Surrogate-model predictions

Within ML-predicted HSE06 hybrid DFT, a substitutional titanium dopant complexed with a substitutional tellurium dopant (Ti_Ge–Te_Ge) in diamond-cubic Ge is found to have an E_b (positive means attraction) for neutral defects of 0.27 eV.
Within ML-HSE06 hybrid DFT, an interstitial carbon atom complexed with an antimony-site vacancy (C_i–V_Sb) in zinc-blende GaSb (remark: shallow levels aren't counted) is found to have a transition level ε(-/+) measured from the VBM of 0.4 eV.
A nitrogen-site vacancy complexed with a nitrogen-site vacancy (V_N–V_N) in wurtzite AlN was studied in estimated HSE06 hybrid DFT (remark: shallow levels aren't counted), where its transition level ε(2+/3+) measured from the VBM equals 0.57 eV.
An interstitial fluorine atom complexed with a lanthanum substitutional on aluminum (F_i–La_Al) in θ-Al2O3 was studied in ML-estimated HSE06 hybrid DFT, where its E_b (positive means attraction) for neutral defects equals 0.81 eV.
Ti migration by the interstitial mechanism in ZnS [F-43m] (zinc-blende, charge +2) was studied in ML-predicted HSE06 hybrid DFT, where its migration barrier equals 1.28 eV.
A silicon substitutional on boron complexed with an arsenic substitutional on nitrogen (Si_B–As_N) in hexagonal BN was studied in ML-HSE06 hybrid DFT, where its E_b (positive means attraction) for As_N× + Si_B• → (As_N–Si_B)• equals 0.28 eV.
Br on N's site next to Zr on Si's site in β-Si3N4 [P63/m] was studied in surrogate HSE06 hybrid DFT (remark: shallow levels aren't counted), where its transition level ε(2-/-) measured down from the CBM equals 0.93 eV.
A substitutional tin dopant complexed with a substitutional silver dopant (Sn_Si–Ag_Si) in Si-I was studied in ML-HSE06 hybrid DFT, where its E_b (positive means attraction) for Ag_Si× + Sn_Si× → (Ag_Si–Sn_Si)× equals 0.29 eV.
Within ML-predicted HSE06 hybrid DFT, an interstitial nitrogen atom complexed with a fluorine substitutional on oxygen (N_i–F_O) in cubic O3Y2 is found to have an E_b (positive means attraction) for F_O• + N_i× → (F_O–N_i)• of 0.18 eV.
Within ML-HSE06 hybrid DFT, a titanium substitutional on gallium complexed with an antimony substitutional on gallium (Ti_Ga–Sb_Ga) in β-Ga2O3 [C2/m] (remark: shallow levels aren't counted) is found to have a transition level ε(2+/3+) measured from the VBM of 2.94 eV.
Within estimated HSE06 hybrid DFT, diffusion of interstitial arsenic in zinc-blende TeZn (+3 charge state) is found to have a migration barrier of 1.14 eV.
A silicon substitutional on indium complexed with a cadmium substitutional on indium (Si_In–Cd_In) in bixbyite In2O3 [Ia-3] was studied in ML-HSE06 hybrid DFT (remark: shallow levels aren't counted), where its transition level ε(0/+) measured down from the CBM equals 1.86 eV.
Antisite zirconium on the oxygen sublattice complexed with a sulfur substitutional on oxygen (Zr_O–S_O) in HfO4Zr [Pc] (alloy in an ordered configuration) was studied in ML-HSE06 hybrid DFT (remark: shallow levels aren't counted), where its transition level ε(+/2+) measured from the VBM equals 3.74 eV.
An interstitial nitrogen atom complexed with an aluminum substitutional on hafnium (N_i–Al_Hf) in baddeleyite-type HfO2 was studied in estimated HSE06 hybrid DFT, where its E_b (positive means attraction) for neutral defects equals 3.05 eV.
Within ML-HSE06 hybrid DFT, carbon-vacancy-assisted migration of carbon-site chlorine in 4H-CSi (-1 charge state) is found to have a migration barrier of 3.93 eV.
Within estimated HSE06 hybrid DFT, Ag on Ga's site next to Sn on In's site in CuAu-I ordered InGaAs2 [P-4m2] (an ordered alloy) is found to have an E_b (positive means attraction) for Ag_Ga′′ + Sn_In• → (Ag_Ga–Sn_In)′ of 0.5 eV.